A fitted model's guesses for materials that may not exist (not first-principles results).

CdHgLi$_2$S$_4$Tl$_2$(101) surface (space group P$\bar{4}$m2, #115) | ML-r2SCAN+rVV10 | E$_{vac}$ − E$_{VBM}$ 5.00 eV
Ta$_2$C (0001) on Mg$_2$GeO$_4$ (110) | ML-r2SCAN+rVV10 (remark: this method failed a lab check) | interface separation energy 3.19 J/m²
Cs2TiBr5 (space group Pmmm) | ML-r2SCAN+U+rVV10 | hole eff. mass 10.6 m0
C$_3$Ga$_4$ (space group P$\bar{3}$1m, #162) | ML-HSE06 (remark: without LO-TO splitting) | top zone-centre optical mode 818 cm-1
amorphous Al60B40 oxide | ML-r2SCAN+rVV10 (remark: a learned potential made the glass) | mass per unit volume 2.69 g/cc
NdO$_5$Sr$_2$Tm (space group P$\bar{6}$c2, #188) | ML-r2SCAN | electronic dielectric permittivity ε$_{el}$ (r2SCAN meta-GGA) 3.84
Sc (0001)/1L PdS$_2$ junction | ML-r2SCAN+rVV10 | unrelaxed interfacial cleavage energy 6.79 J/m²
La$_6$O$_{16}$P$_2$Zr (space group C2, #5) | ML-r2SCAN | effective mass of electrons 2.46 m0
GaAs$_{1-x}$Sb$_x$ (x = 0.1875)–GaAs$_{1-x}$Sb$_x$ (x = 0.5625) heterointerface, pseudomorphic on GaAs$_{0.75}$P$_{0.25}$(001) | ML-HSE06+SOC (remark: this method failed a lab check) | conduction band offset of GaAs$_{0.4375}$Sb$_{0.5625}$ with respect to GaAs$_{0.8125}$Sb$_{0.1875}$ 0.10 eV
lithium nitrate (space group No. 167) | ML-r2SCANh (remark: without LO-TO splitting) | top zone-centre optical mode 1435 cm-1
Y3ScS6 (space group P21/m), (20-1) surface | ML-r2SCAN+rVV10 | surface energy per unit area 0.85 J/m²
KO$_8$Ta$_3$ (space group Ibam, #72) | ML-HSE06 | ion-clamped dielectric constant 4.47